Estimates, from a fitted model

For each compound: ML-estimated formation energy [eV/atom]; ML-estimated melting point [K]; ML-estimated shear modulus [GPa]; ML-estimated mean atomic volume [Å³]
Ba0.9Sr0.1B2O4: -2.96 1300 18.4 13.56
Yb0.4Eu0.6As: -1.37 1764 30.2 25.6
Na3ErF6: -3.57 1166 24.9 13.71
HoSiSe3 (P-31m): -1.32 1429 19.7 25.7
MnFe(BiS3)2: -0.51 1078 22.0 22.1
LaGa: -0.66 1420 30.7 27.9
Ta2S5: -1.01 1428 28.5 20.2
OsRh4 (Fm-3m): 0.01 2182 166 13.73
BaLu2Zr2HgO9: -3.32 2093 69 13.95
Ba5Hg7: -0.55 930 12.7 33.3
BeAuCl5: -0.89 447 6.0 25.1
Te0.59Se0.41: -0.02 633 14.5 30.2
ScMn12: -0.09 1544 77 13.10
MnZn2O4: -1.85 1551 61 10.51
Rb4SrSi3S9: -1.42 1086 11.5 27.7
NbAl1.18Cu0.82: -0.40 1623 87 15.08
Mg3Ag: -0.11 838 22.0 20.5
Ag0.598K0.052Bi0.45I2: -0.40 644 7.0 38.0
Hf(SeO4)2: -1.56 1017 36.6 13.38
Sm0.75Nd0.25CoO2.982: -2.61 1976 94 10.84
Ba2.85Sr0.15TiAlO6.76: -3.34 1899 54 15.19
RbAgSnTe2: -0.53 907 10.6 33.4
Rb2Re3Se4I3: -0.70 926 8.0 32.6
Li2SrSn: -0.53 1209 22.7 24.2